Estimates for ideal, clean interfaces

{"compound": "cubic ZrRu(100)/cubic SiGe(110) interface", "method": "ML-r2SCAN+rVV10", "remark": "this method failed a lab check: work of separation", "interfacial work of separation [J m⁻²]": 4.43}
{"compound": "orthorhombic TiGe2(010)/monoclinic TaAs2(10-1) interface", "method": "ML-r2SCAN+rVV10", "interfacial work of separation [J m⁻²]": 1.73}
{"compound": "rhombohedral RbSmO2(10-14)/cubic ScAuSn(110) interface", "method": "ML-r2SCAN+rVV10", "interfacial work of separation [J m⁻²]": 1.14}
{"compound": "Pm-3m PrHg(110) on P63/mcm Ti5Si3(10-11)", "method": "ML-r2SCAN+rVV10", "interfacial work of separation [J m⁻²]": 2.34}